Values estimated by a neural network for known or invented materials (not simulated directly):

[ML-r²SCAN] antiperovskite Co3PdN: bulk elastic modulus = 222 GPa
[ML-r2SCAN+U+rVV10] CoThCl6 (Pnna): hole effective mass = 7 m_0
[ML-r²SCAN] Ca6Fe3AsC3N5 (P2/c): bulk elastic modulus = 77 GPa
[ML-r2SCAN+D3] amorphous Sb22Se19Si59 (remark: a learned potential made the glass): predicted band gap (tail states excluded) = 1.4 eV
[ML-r²SCAN] intermetallic Pd27Cu5 (P4/mmm), (103) face: surface energy = 1.7 J/m2
[ML-r²SCAN] BaTi3N4 (barium titanium nitride) (P4/nmm): ΔE_f = -1.6 eV atom⁻¹
[ML-r²SCAN] largely disordered ZnZr/a-ZrO2 gate stack (remark: a learned potential made the glass; this method failed a lab check): Φ_m,eff = 3.6 eV
[ML-HSE06, on the structure from r2SCAN+U] platinic oxide (P42/mnm): optical dielectric constant ε_∞ calculated with HSE06 = 9
[ML-r2SCAN+rVV10] monoclinic HfTe3(001) deposited on orthorhombic AlInN2(010) [wurtzite (10-10)] (remark: this method failed a lab check): separation work = 0.6 J/m2
[ML-r2SCAN with HSE06's shift] amorphous B65Si23Ba12 oxide (remark: a learned potential made the glass; this method failed a lab check): predicted Tauc band gap = 7.0 eV
[ML-r2SCAN+rVV10 with HSE06 band edges] α-B6O(01-12)/M'-GdTaO4(001) heterojunction (remark: 4f levels left out): VBM of B6O relative to GdTaO4 = 2.8 eV
[ML-r2SCAN+rVV10 with HSE06 band edges] Si4Sn2B2S15 (Cm), native S interstitial, growth conditions giving the lowest defect formation energy (remark: further charges may be stable): formation energy for E_F in the middle of the band gap = 0.9 eV
[ML-r2SCAN+rVV10 with HSE06 band edges] hcp Tl(10-10)/orthorhombic Ta3I7(001) interface (remark: this method failed a lab check): Schottky barrier to the conduction band = 0.3 eV
[ML-r2SCAN+rVV10] TaV2InS8 (tantalum vanadium indium sulfide) (C2/m): bulk elastic modulus = 32 GPa
[ML-r²SCAN] Ac11CaSi4Se10 (P21/m): predicted band-gap energy = 0.0 eV
[ML-r²SCAN] TaP4NO14 (Pa-3): predicted band-gap energy = 2.7 eV